Machine-learning estimates, not calculations

| Crystal | Space group | Case | Method | Remark | Result |
|---|---|---|---|---|---|
| tetragonal rutile tin dioxide | - | pair made of lithium incorporated on the tin sublattice and a potassium interstitial | surrogate HSE | shallow levels aren't counted | charge-state transition level (-1/-2) referenced to the VBM 1.31 eV |
| zircon-type hafnium silicate | - | pair made of phosphorus incorporated on the oxygen sublattice and tantalum incorporated on the hafnium sublattice | ML-predicted HSE | - | association energy (positive means attraction) for P_O⁰ + Ta_Hf⁺¹ -> (P_O–Ta_Hf)⁺¹ 0.56 eV |
| monoclinic hafnium oxide | P21/c | pair made of beryllium incorporated on the hafnium sublattice and a hafnium vacancy | ML-HSE | - | association energy (positive means attraction) for Fermi energy at mid-gap -0.92 eV |
| zinc-blende SiGe | F-43m | P on Si's site next to S on Ge's site, an ordered alloy | surrogate HSE | - | association energy (positive means attraction) for P_Si⁺¹ + S_Ge⁰ + e⁻ -> (P_Si–S_Ge)⁰ 1.12 eV |
| ordered Hf0.5Zr0.5O2 | Pc | pair made of tungsten incorporated on the hafnium sublattice and a sodium interstitial, ordered arrangement of the alloy atoms | surrogate HSE | - | association energy (positive means attraction) for W_Hf⁰ + Na_i⁺¹ -> (W_Hf–Na_i)⁺¹ 0.18 eV |
| rutile titanium dioxide | P42/mnm | pair made of gallium incorporated on the titanium sublattice and tellurium incorporated on the oxygen sublattice | surrogate HSE | - | association energy (positive means attraction) for Ga_Ti⁻¹ + Te_O⁺⁶ -> (Ga_Ti–Te_O)⁺⁵ 1 eV |
| silicon-I | - | pair made of substitutional phosphorus and a vanadium interstitial | ML-predicted HSE | - | association energy (positive means attraction) for Fermi energy at the valence band edge -0.73 eV |
| α-alumina | - | pair made of calcium incorporated on the aluminum sublattice and a sodium interstitial | ML-HSE | - | association energy (positive means attraction) for Fermi energy at the conduction band edge 0.21 eV |
| wurtzite ZnO | P63mc | As on O's site next to interstitial Ni | ML-estimated HSE | - | association energy (positive means attraction) for As_O⁻¹ + Ni_i⁺¹ -> (As_O–Ni_i)⁰ 1.02 eV |
| hexagonal boron nitride | - | pair made of titanium incorporated on the boron sublattice and a nitrogen vacancy | ML-predicted HSE | shallow levels aren't counted | charge-state transition level (0/-1) referenced to the VBM 4.2 eV |
| rhombohedral lithium tantalate | - | As_i diffusion, q=-1 | surrogate r²SCAN | - | migration barrier 0.67 eV |
| 4H-silicon carbide | P63mc | pair made of magnesium incorporated on the silicon sublattice and a fluorine interstitial | estimated HSE | shallow levels aren't counted | charge-state transition level (-1/-3) referenced to the VBM 2.28 eV |
| tetragonal zirconia | - | Ti_i diffusion, q=+1 | estimated r²SCAN | - | migration barrier 2.12 eV |
| C | Fd-3m | S on C's site next to interstitial Li | ML-estimated HSE | - | association energy (positive means attraction) for S_C⁰ + Li_i⁻¹ -> (S_C–Li_i)⁻¹ 3.15 eV |
| β-silicon nitride | - | pair made of zinc incorporated on the silicon sublattice and zinc incorporated on the silicon sublattice | surrogate HSE | shallow levels aren't counted | charge-state transition level (-1/-2) referenced to the VBM 1.27 eV |
| ZnTe | F-43m | Ge migration by the interstitial mechanism, zinc-blende, charge 0 | ML-estimated r²SCAN | - | migration barrier 0.47 eV |